Machine-learning estimates, not calculations

## rhombohedral IrF3(01-12) covered by monoclinic MoO2(10-1)
ML-predicted r2SCAN+rVV10 results
remark: this method failed a lab check: work of separation
work of separation: 2 J m-2

## cubic CdF2(111) covered by rhombohedral Bi2Te2S(0001)
ML-predicted r2SCAN+rVV10 results
work of separation: 0.3 J m-2

## P63/mmc ZrNi3(0001) on Cmc21 MoP2(111)
ML-predicted r2SCAN+rVV10 results
work of separation: 3.4 J m-2

## Fm-3m Yb(110) on Fm-3m BaF2(110)
ML-predicted r2SCAN+rVV10 results
remark: this method failed a lab check: work of separation
work of separation: 0.8 J m-2

## P42/nmc Nb4O5(201) on Pm-3n V3Sn(111)
ML-predicted r2SCAN+rVV10 results
work of separation: 3.4 J m-2

## P63/mmc Cr2AlC(0001) on I-4 Zr3Te(101)
ML-predicted r2SCAN+rVV10 results
work of separation: 3.4 J m-2

## cubic LaPt2(111) covered by CsCl-type SmRh(110)
ML-predicted r2SCAN+rVV10 results
work of separation: 2.6 J m-2

## orthorhombic Sr2Sn(001) covered by tetragonal Sn(110)
ML-predicted r2SCAN+rVV10 results
remark: this method failed a lab check: work of separation
work of separation: 1.4 J m-2

## cubic BaF2(110) covered by monoclinic Ir4Si5(100)
ML-predicted r2SCAN+rVV10 results
remark: this method failed a lab check: work of separation
work of separation: 0.6 J m-2

## L12 Ni3Si(100) covered by cubic MgPd(100)
ML-predicted r2SCAN+rVV10 results
work of separation: 3.4 J m-2

## cubic BAs(110) covered by cubic ZrOS(110)
ML-predicted r2SCAN+rVV10 results
work of separation: 1.1 J m-2

## tetragonal ZrH2(101) covered by tetragonal Nb21S8(100)
ML-predicted r2SCAN+rVV10 results
work of separation: 2.4 J m-2

## hexagonal VP(10-10) covered by tetragonal TaMoN(001)
ML-predicted r2SCAN+rVV10 results
work of separation: 1.5 J m-2

## cubic YH2(111) covered by trigonal TiTe2(0001)
ML-predicted r2SCAN+rVV10 results
work of separation: 1.5 J m-2

## pyrite-type PdAs2(110) covered by trigonal ZrTe2(0001)
ML-predicted r2SCAN+rVV10 results
work of separation: 0.4 J m-2

## Cmcm BaPd(010) on Fm-3m PbS(110)
ML-predicted r2SCAN+rVV10 results
remark: this method failed a lab check: work of separation
work of separation: 1 J m-2

## P-3m1 Ta2C(01-11) on Fm-3m Pt(111)
ML-predicted r2SCAN+rVV10 results
work of separation: 4.8 J m-2

## NbSi2(11−21)/CoAl(110) interface
ML-predicted r2SCAN+rVV10 results
remark: this method has passed no lab check, and failed one on pairs that react
work of separation: 3.6 J m-2

## hexagonal Nb3Se4(10-10) covered by orthorhombic Nb3B4(001)
ML-predicted r2SCAN+rVV10 results
work of separation: 2.3 J m-2

## Ti-terminated Ti2SnC(0001)/Bi(0001) interface
ML-predicted r2SCAN+rVV10 results
remark: this method has passed no lab check, and failed one on pairs that react
work of separation: 1.8 J m-2

## I4/mcm Ni2B(101) on I4/mcm Fe2B(101)
ML-predicted r2SCAN+rVV10 results
work of separation: 4.9 J m-2

## cubic Ti2C(110) covered by TaN(10-10) (P-6m2)
ML-predicted r2SCAN+rVV10 results
work of separation: 3.1 J m-2

## Pnma YScO3(100) on P2/c GdTaO4(001)
ML-predicted r2SCAN+rVV10 results
work of separation: 2 J m-2

## SnSe(100) (Pnma) covered by TiSi2(001) (Fddd)
ML-predicted r2SCAN+rVV10 results
remark: this method failed a lab check: work of separation
work of separation: 1 J m-2

## cubic HoTl(100) covered by NaTl-type LiGa(111)
ML-predicted r2SCAN+rVV10 results
work of separation: 1.8 J m-2

## hexagonal LaGa2(10-11) covered by bcc Nb(111)
ML-predicted r2SCAN+rVV10 results
work of separation: 2.8 J m-2

## hexagonal K3As(0001) covered by cubic PrB6(111)
ML-predicted r2SCAN+rVV10 results
remark: this method failed a lab check: work of separation
work of separation: 0.8 J m-2

## Cmcm ZrSi(010) on Pbam Y4C5(010)
ML-predicted r2SCAN+rVV10 results
work of separation: 2.3 J m-2

## Pbam Ru5Si3(110) on Cmce BaB2Se6(001)
ML-predicted r2SCAN+rVV10 results
remark: this method failed a lab check: work of separation
work of separation: 1.7 J m-2

## orthorhombic SrN6(001) covered by hexagonal YCuO2(11-20)
ML-predicted r2SCAN+rVV10 results
work of separation: 1 J m-2

## rhombohedral RbSmO2(10-14) covered by α-CdP2(100)
ML-predicted r2SCAN+rVV10 results
work of separation: 0.7 J m-2

## Al3Sc(111) on Ta-ended TaB2(0001) (aluminium diboride structure)
ML-predicted r2SCAN+rVV10 results
remark: this method has passed no lab check, and failed one on pairs that react
work of separation: 4 J m-2